Surrogate-model predictions

Task: estimate the ML-r2SCAN+rVV10 result for a film of PdCu₃(100) on ZnAl₂O₄(100) (remark: this method failed a lab check: work of separation).
Answer: interface separation energy 1.79 J m-2

Q: What does ML-r2SCAN+rVV10 give for a film of MnAl(001) on Na(100)?
A: The interface separation energy is 1.23 J m-2.

Task: estimate the ML-r2SCAN+rVV10 result for Fm-3m YB12(100) on I4/mmm Pa(110).
Answer: interface separation energy 4.49 J m-2

Task: estimate the ML-r2SCAN+rVV10 result for P4/mbm Nb3Si2(100) on Ccce AuSn4(110).
Answer: interface separation energy 2.82 J m-2

Q: What does ML-r2SCAN+rVV10 give for a film of cubic TaN(100) on V₈N(100)?
A: The interface separation energy is 4.24 J m-2.

Task: estimate the ML-r2SCAN+rVV10 result for a film of Cu(100) on Mg(101̄1).
Answer: interface separation energy 2.42 J m-2

Q: What does ML-r2SCAN+rVV10 give for a film of ZrTe₃(001) on ScPd₃(100)?
A: The interface separation energy is 1.95 J m-2.

Task: estimate the ML-r2SCAN+rVV10 result for a film of Ir₂P(110) on Ag(100).
Answer: interface separation energy 2.69 J m-2

Task: estimate the ML-r2SCAN+rVV10 result for R32 Ni3Se2(11-20) on P6/mmm NdGa2(10-11).
Answer: interface separation energy 2.88 J m-2

Q: What does ML-r2SCAN+rVV10 give for a film of HfSi(110) on HfPdSn(110) (remark: this method failed a lab check: work of separation)?
A: The interface separation energy is 2.72 J m-2.

Q: What does ML-r2SCAN+rVV10 give for R-3m Bi2Te2Se(0001) on P-3m1 SrMg2Sb2(0001)?
A: The interface separation energy is 0.36 J m-2.

Q: What does ML-r2SCAN+rVV10 give for a film of Nb₃Se₄(101̄0) on Ni₂B(110)?
A: The interface separation energy is 2.01 J m-2.

Q: What does ML-r2SCAN+rVV10 give for P63/mmc TaS2(0001) on P4/mbm Nb3Si2(110)?
A: The interface separation energy is 2.03 J m-2.

Task: estimate the ML-r2SCAN+rVV10 result for a film of Rb₂Se(110) on NaCl(110).
Answer: interface separation energy 0.55 J m-2

Task: estimate the ML-r2SCAN+rVV10 result for a film of CrO₂(100) on SrCuAs(101̄0) (remark: this method failed a lab check: work of separation).
Answer: interface separation energy 1.53 J m-2

Q: What does ML-r2SCAN+rVV10 give for Fm-3m Co2MnSi(110) on F-43m YPtSb(110) (remark: this method failed a lab check: work of separation)?
A: The interface separation energy is 2.56 J m-2.